Estimates for ideal, clean interfaces

Fm-3m TiC(100) on I4/mcm Hf2Ge(211)
functional: surrogate r2SCAN+rVV10
work of separation: 2.94 J/m²

Fm-3m YSe(100)/P63/mmc BN(0001) junction
functional: surrogate r2SCAN+rVV10
remark: this method failed a lab check: work of separation
work of separation: 0.35 J/m²

Pnnm FeP2(101)/F-43m ZnS(110) junction
functional: surrogate r2SCAN+rVV10
work of separation: 0.87 J/m²

Fm-3m YSe(100)/Fm-3m Au(111) junction
functional: surrogate r2SCAN+rVV10
work of separation: 2.01 J/m²